Estimated by a model fitted to DFT

| crystal | symmetry | system | theory | remark | transition level above valence band (+1/0) [eV] |
|---|---|---|---|---|---|
| 4H-carborundum | P6$_{3}$mc | As–Ga defect pair (As$_{C}$–Ga$_{Si}$) | estimated hybrid DFT (HSE06) | shallow levels aren't counted | 0 |